## PdSeO3 (Pmn21)
ML-DFT (r2SCAN) results
hole density of states mass: 3.0 m_e

## C3H8CaN2O6 (P212121)
ML-r²SCAN+rVV10 results
hole density of states mass: 10 m_e

## Fr2Te2Cl7 (C2/m)
ML-r²SCAN+U+rVV10 results
hole density of states mass: 3.9 m_e

## Ac2Y12ScGa3S27 (P21/m)
ML-DFT (r2SCAN) results
hole density of states mass: 1.9 m_e

## C13H21ClTe4 (P-1)
ML-r²SCAN+rVV10 results
hole density of states mass: 6 m_e

## Sr2ZnHfSe5 (Cmc21)
ML-r²SCAN+rVV10 results
hole density of states mass: 1.0 m_e

## BaSbPuO5 (C2/c)
ML-r²SCAN+U results
hole density of states mass: 11 m_e

## Cs2ScAs3S7 (C2)
ML-r²SCAN+rVV10 results
hole density of states mass: 3.0 m_e

## Rb2KCdBr5 (I4/mcm)
ML-r²SCAN+rVV10 results
hole density of states mass: 5 m_e

## RbK2TlBr6 (P-1)
ML-r²SCAN+rVV10 results
hole density of states mass: 11 m_e

## Y3Ag3ZrO8 (P-1)
ML-r²SCAN+rVV10 results
hole density of states mass: 5 m_e

## Bi2CuGeO6 (C2)
ML-r²SCAN+U results
hole density of states mass: 6 m_e

## SnAs2O7 (P21/c)
ML-DFT (r2SCAN) results
hole density of states mass: 12 m_e

## Rb3LaAc2Te6 (C2/m)
ML-r²SCAN+rVV10 results
hole density of states mass: 1.7 m_e

## RuAsF6 (P-31c)
ML-DFT (r2SCAN) results
hole density of states mass: 14 m_e

## Rb2CeMnO4 (P2/m)
ML-r²SCAN+U results
hole density of states mass: 7 m_e